Estimates for ideal, clean interfaces

Q: What does estimated r2SCAN+rVV10 give for tetragonal HfH<sub>2</sub>(101)/fcc Au(100)?
A: The work of separation is 2.89 J/m².

Q: What does estimated r2SCAN+rVV10 give for rock-salt InTe(100)/B2 VTc(111)?
A: The work of separation is 2.48 J/m².

Task: estimate the estimated r2SCAN+rVV10 result for R-3m Y2C(0001) on P-4m2 InGaSb2(001) [zincblende (100)] (remark: this method failed a lab check: work of separation).
Answer: work of separation 2.14 J/m²

Q: What does estimated r2SCAN+rVV10 give for delafossite PtCoO<sub>2</sub>(0001)/tetragonal Ba<sub>3</sub>SiO<sub>5</sub>(112) (remark: this method failed a lab check: work of separation)?
A: The work of separation is 1.16 J/m².